MgPd<sub>8</sub>Te<sub>2</sub> (space group C2/m, #12) by ML-r2SCAN → ΔH<sub>f</sub> -0.3 eV per atom